Machine-learned estimates follow: all values approximate what the named method would give, and none is a calculation or measurement. Some random noise has been added.

Surrogate DFT-HSE06 puts the E_bind (neutral defects, positive = bound) for Ag on Si's site next to B on Si's site in zinc-blende SiGe (F-43m, an ordered alloy) at 0.6 eV.
If you need the dopant segregation energy for the Cr interstitial at the junction of La5Si3 and Si(001) (remark: an idealized interface), surrogate DFT-r2SCAN gives -1.9 eV.
We consider NiAl(110) bonded to Ta-terminated Ta2B(001) (CuAl2 type) with C at an areal density of 7.5 nm^-2 in between (remark: this method has passed no lab check, and failed one on pairs that react), for which the surrogate r2SCAN+rVV10 relaxed adhesion energy (work per area to split the interface, minimized over which surface keeps the impurity) is 3.0 J m-2.
The segregation energy per atom (most stable interface position minus a position inside the semiconductor) for Zr at an interstitial site where Sc3Si5 meets SiGe(001) (remark: an idealized interface), according to surrogate DFT-r2SCAN, is -2.46 eV.
In this work, the interstitial trapping energy for the Li_i defect held at the dopant-decorated vacancy P4V in diamond cubic Si (Fd3̄m) (remark: all defects neutral) at the surrogate DFT-HSE06 level is 2.54 eV.
In the surrogate DFT-r2SCAN description of an interface holding 1/4 ML of Cl between Rh(111) and LiF(110) (rock salt type) (remark: not checked against measurements), the work of separation (relaxed, with the impurity staying on whichever surface gives the lower energy) is 0.1 J m-2.
Surrogate DFT-r2SCAN | Ag at an interstitial site at the Si(001) face beneath a layer of Hf5Ge3 (remark: an idealized interface) | dopant segregation energy (best interface site relative to the semiconductor interior, negative if the interface is preferred) | -2.2 eV
The short answer is that the surrogate DFT-HSE06 binding energy (positive if they attract) (between neutral defects) for the Pt$_{\mathrm{Si}}$–Li$_{\mathrm{i}}$ complex in zircon (ZrSiO$_4$) is 4.8 eV.
Surrogate DFT-HSE06 association energy (positive = bound) for neutral pair from neutral constituents for the aluminum-titanium pair (Al_Si–Ti_Si) in elemental silicon-I: about 0.2 eV.
Modelling the arsenic–nickel complex (As(O)–Niᵢ) in cuprite Cu₂O with surrogate DFT-HSE06, one finds that the complex binding energy (neutral pair from neutral constituents, isolated defects minus complex) is 1.8 eV.
The binding energy (positive if they attract) (between neutral defects) that surrogate DFT-HSE06 assigns to As on Ge's site next to interstitial C in diamond-cubic Ge (Fd-3m) is 1.5 eV.
In surrogate DFT-r2SCAN, the segregation energy (best interface site versus semiconductor bulk, negative values favour pile-up) associated with the B_Si substitutional defect at the HfN (rock salt)/Si(001) interface (remark: an idealized interface) is -0.9 eV.
For Zr on a lattice site paired with S on a lattice site (Zr_Si–S_Si) in Si, we find the surrogate DFT-HSE06 pairing energy for neutral pair from neutral constituents (energy released on pairing) to be 1.67 eV.
The surrogate DFT-r2SCAN functional places the dopant segregation energy for C substituting for Si at an interface site in the Hf2Ga3/Si(110) stack (remark: an idealized interface) at -1.48 eV.
The surrogate DFT-HSE06 number for the association energy for neutral pair from neutral constituents (positive = bound) of the Cl–vacancy complex (Cl_O–Va_O) in rhombohedral lanthanum aluminate is 0.3 eV.
The short answer is that the surrogate DFT-HSE06 binding energy (positive if they attract) (between neutral defects) for Ca on B's site next to Hf on B's site in BN (F-43m) is 3.4 eV.
For the iron–oxygen complex (Fe$_{\mathrm{Si}}$–O$_{\mathrm{Si}}$) in elemental silicon-I, the E$_{bind}$ (energy cost of separating the pair) for neutral defects expected from surrogate DFT-HSE06 is 2.2 eV.
The surrogate r2SCAN+rVV10 data give the interfacial work of separation for the In(101)/Mo2N(100) (anti-anatase type) boundary decorated with 8.9 atoms of Cl per square nanometre (remark: this method has passed no lab check, and failed one on pairs that react) as about 0.6 J m-2.
